Values estimated by a neural network for known or invented materials (not simulated directly):

* ordered Sn₀.₅Si₀.₅AlAs₂ (I4̄, #82): ML-r2SCAN E_form -0.27 eV atom⁻¹
* GeCaO₂(OH)₂ (P4̄3m, #215): ML-r2SCAN+rVV10 compression modulus 83 GPa